Predictions of a model fitted to DFT for materials that may not exist (not first-principles results).

Within ML-r2SCAN+rVV10, Fr$_{2}$TeO$_{2}$S$_{2}$ (C2/m) is found to have an estimated band gap of 2.42 eV.
Within ML-r2SCAN+rVV10, quasi-harmonic to first order, Ag3SbTe2Se2 (Pmn21) is found to have a mean linear thermal expansion coefficient at 300 K from r2SCAN of 7.7 ppm/°C.
MgCl$_{2}$F$_{8}$ (I$\bar{4}$) was studied in ML-r²SCAN, where its optical dielectric constant calculated with r2SCAN equals 2.33.
Within ML-r2SCAN+rVV10, a-(Ta$_{2}$O$_{5}$)$_{0.299}$(HfO$_{2}$)$_{0.403}$(GeO$_{2}$)$_{0.299}$ (remark: a learned potential made the glass) is found to have a density of 7.23 g/cm³.